Task: estimate the ML-DFT-r2SCAN result for the Co–Pt exchange defect in CoGe4PdPt2 (Fdd2) (charge: 0).
Answer: energy to exchange two nearby atoms 0.05 eV

Q: What does ML-r2SCAN+rVV10 give for a Pt (001)/Al-terminated 211 MAX-structured Nb2AlC (0001) stack (remark: this method failed a lab check)?
A: The work of separation is 5.37 J/m².

Task: estimate the ML-DFT-r2SCAN result for the (011) surface of Mg2Pd2Sn (Immm).
Answer: surface energy 1.01 J/m²

Q: What does ML-DFT-r2SCAN give for a NbF3(010) slab (Cmmm)?
A: The ionization energy is 4.90 eV.

Q: What does ML-r2SCAN+rVV10 with HSE06 band edges give for a film of SrRuO3 (101) [Pnma] on Sr3Ti2O7 (001) [I4/mmm] (remark: this method failed a lab check)?
A: The electron barrier is 0.95 eV.

Task: estimate the ML-DFT-r2SCAN result for RbNaHgF6 (P312) (remark: without LO-TO splitting).
Answer: highest zone-center phonon 474 cm⁻¹

Q: What does ML-DFT-r2SCAN give for RbSc(CO3)2 (R-3)?
A: The shear modulus is 23.7 GPa.

Q: What does ML-r2SCAN+U+rVV10 give for Fe2IrBr8 (Cm)?
A: The electron effective mass is 20.1 electron masses.

Task: estimate the ML-r2SCAN with HSE06 band edges result for magnesium-site lithium in chalcopyrite MgGeAs2 (remark: further charges may be stable).
Answer: transition level above valence band (0/-1) 0.02 eV

Q: What does ML-r2SCAN+rVV10 with HSE06 band edges give for a film of ScSe (100) [Fm-3m] on LaYO3 (100) [Pnma] (remark: this method failed a lab check)?
A: The electron barrier is 1.93 eV.

Task: estimate the ML-DFT-HSE06 result for a phosphorus vacancy in ZnSnAsP (I212121) (remark: further charges may be stable).
Answer: transition level above valence band (0/-1) 0.69 eV

Task: estimate the ML-DFT-r2SCAN result for a Cu3TaS4(100) slab (P-43m).
Answer: ionization energy 4.68 eV